Estimates, from a fitted model

Columns: ML-estimated a-axis lattice constant [Å]; ML-estimated bulk modulus [GPa]; ML-estimated formation enthalpy [eV per atom]
V2P0.72As0.28C (P63/mmc) is 3.119 220 -0.68
Bi2TeOs (Im-3, No. 204) is 8.88 69 -0.05
Na3TbAs2 (P-3m1, No. 164) is 4.883 39 -0.88
Tm0.51Dy0.49Al2 (Fd-3m, No. 227) is 7.65 90 -0.54
LuPd5 (P6/mmm, No. 191) is 5.026 160 -0.50
KAg3S2 (P4132) is 6.91 42 -0.50
Bi2NiMnO6 (R3, No. 146) is 6.40 120 -1.47
MgZrCoRh (F-43m, No. 216) is 6.52 140 -0.50
C6H4Br5Nb2Te4 (R-3, No. 148) is 10.85 14 -0.17